Machine-learning estimates for materials that may not exist (not first-principles results):

Zn0.125Mg0.875S0.875Te0.125/Si0.6875Ge0.1875Sn0.125 on GaAs(001) by ML-HSE06 + SOC (remark: this method failed a lab check) → valence band lineup (Zn₀.₁₂₅Mg₀.₈₇₅S₀.₈₇₅Te₀.₁₂₅ measured from Si₀.₆₈₇₅Ge₀.₁₈₇₅Sn₀.₁₂₅) -1.76 eV
In0.3125Al0.6875As0.6875Sb0.3125/Al0.9375Ga0.0625Sb on GaSb(001) by ML-HSE06 + SOC (remark: this method failed a lab check) → valence band lineup (In₀.₃₁₂₅Al₀.₆₈₇₅As₀.₆₈₇₅Sb₀.₃₁₂₅ measured from Al₀.₉₃₇₅Ga₀.₀₆₂₅Sb) -0.16 eV
In₀.₄₃₇₅Ga₀.₅₆₂₅As₀.₁₂₅P₀.₈₇₅/InP₀.₃₁₂₅As₀.₆₈₇₅ heterostructure grown on InP(001) by ML-HSE06 + SOC (remark: this method failed a lab check) → valence band lineup (In₀.₄₃₇₅Ga₀.₅₆₂₅As₀.₁₂₅P₀.₈₇₅ measured from InAs₀.₆₈₇₅P₀.₃₁₂₅) -0.17 eV
Ga₀.₂₅Al₀.₇₅As/AlP heterostructure grown on GaP(001) by ML-HSE06 + SOC (remark: this method failed a lab check) → valence band lineup (Al₀.₇₅Ga₀.₂₅As measured from AlP) 0.89 eV
AlSb/In₀.₈₁₂₅Al₀.₁₈₇₅As₀.₃₁₂₅Sb₀.₆₈₇₅ heterostructure grown on InP(001) by ML-HSE06 + SOC (remark: this method failed a lab check) → valence band lineup (AlSb measured from In₀.₈₁₂₅Al₀.₁₈₇₅As₀.₃₁₂₅Sb₀.₆₈₇₅) -0.34 eV
AlAs0.625P0.375/Hg0.0625Mg0.9375S on InP(001) by ML-HSE06 + SOC (remark: this method failed a lab check) → valence band lineup (AlAs₀.₆₂₅P₀.₃₇₅ measured from Hg₀.₀₆₂₅Mg₀.₉₃₇₅S) 1.66 eV
Cd₀.₉₃₇₅Zn₀.₀₆₂₅Te/Hg₀.₂₅Zn₀.₂₅Cd₀.₅Te heterostructure grown on CdTe(001) by ML-HSE06 + SOC (remark: this method failed a lab check) → valence band lineup (Zn₀.₀₆₂₅Cd₀.₉₃₇₅Te measured from Hg₀.₂₅Zn₀.₂₅Cd₀.₅Te) -0.17 eV
Ge₀.₈₁₂₅Si₀.₁₈₇₅/Ga₀.₄₃₇₅In₀.₅₆₂₅P heterostructure grown on Si(001) by ML-HSE06 + SOC (remark: this method failed a lab check) → valence band lineup (Si₀.₁₈₇₅Ge₀.₈₁₂₅ measured from In₀.₅₆₂₅Ga₀.₄₃₇₅P) 0.78 eV